Surrogate-model predictions

Crystal, Symmetry, Case, Method, Remark, Result
4H-SiC, -, As on the C site paired with a missing C atom, ML-predicted HSE06, -, fixed-charge binding energy for As_C(+1) + v_C(-1) → As_C–v_C(0) 1.66 eV
silicon, -, Sc on Si's site next to interstitial Cl, estimated HSE06, -, "complex binding energy, Sc_Si(-1) + Cl_i(+1) → Sc_Si–Cl_i(0) 1.12 eV"
HfZrO4, Pc, "substitutional Na on the Hf sublattice beside Al at a Hf site, an ordered alloy", estimated HSE06, shallow levels aren't counted, charge transition level (-1/-2) below the conduction band minimum 4.22 eV
"SiGe, ordered as zinc blende (the real alloy is random)", -, Ag at a Si site paired with an O_i interstitial, ML-predicted HSE06, shallow levels aren't counted, location of ε(-1/-2) above the valence band edge 0.95 eV
"crystalline InGaZnO4, with Ga and Zn ordered in rows", -, Ca substituting for Ga next to Mg on the Ga site, surrogate HSE06, -, binding energy (attraction positive) for Ca_Ga(0) + Mg_Ga(-1) → Ca_Ga–Mg_Ga(-1) 0.19 eV
"hafnon, HfSiO4", -, Na-on-Si substitution as a nearest neighbour of the Be-on-Hf substitution, ML-predicted HSE06, shallow levels aren't counted, +1/0 thermodynamic level (from VBM) 1.16 eV
Rh, -, "Se_Rh bound to a nearest-neighbour Rh vacancy, fcc", surrogate r2SCAN, -, hopping barrier for long-range diffusion 1.53 eV
zinc-blende CdTe, -, nearest-neighbor pair of I at a Te site and a Ga atom occupying a Te site, estimated HSE06, shallow levels aren't counted, +2/0 thermodynamic level (from VBM) 0.2 eV
rutile (TiO2), -, Fe_Ti-F_i complex, ML-HSE06, shallow levels aren't counted, thermodynamic 0/-1 level above the valence band 0.8 eV
zinc-blende gallium monoarsenide, "F4̄3m, no. 216", "vanadium diffusing interstitially, neutral charge state", ML-hybrid DFT (HSE06), -, migration barrier 1.14 eV
wurtzite AlN, P63mc, Ga in place of one Al atom paired with P on the Al site, ML-estimated HSE06, shallow levels aren't counted, +2/0 charge-state transition energy above the VBM 3.88 eV
monoclinic ZrO2, P21/c, complex of Nb substituting for Zr and substitutional Be on the Zr site at nearest-neighbour separation, ML-estimated HSE06, shallow levels aren't counted, depth of the -2/-3 level below the CBM 0.42 eV
β-Si3N4, -, single Nb atom replacing Si in the first coordination shell of the Fe_i defect, surrogate HSE06, shallow levels aren't counted, ε(-2/-3) above the valence band maximum 5.49 eV
α-Ge, -, interstitial Li next to interstitial Na, ML-estimated HSE06, -, equilibrium binding energy at the conduction band's bottom 0.05 eV
α-quartz GeO2, P3121, nearest-neighbour pair of a single Y atom replacing Ge and Fe at an interstitial site, surrogate HSE06, -, binding energy (positive if they attract) (Y_Ge(+1) + Fe_i(+2) → Y_Ge–Fe_i(+3)) 0.14 eV
rhombohedral LaAlO3, -, "interstitial Mn atom, q = +3", estimated r2SCAN, -, migration barrier 1.53 eV